At the ML-DD-r2SCANH with spin-orbit coupling level, Ga1 La3 Ni1 S7 (P63) shows a predicted band gap of 2.98 eV.

According to ML-HSE06, Bi14 O24 S1 (P212121) has a predicted band gap of 3.59 eV.

At the ML-HSE06 level, Mg1 S2 Zn1 (P3121) shows a predicted band gap of 3.83 eV.

At the ML-HSE06 level, Ag2 Se3 Sn1 (Cc) shows a predicted band gap of 0.60 eV.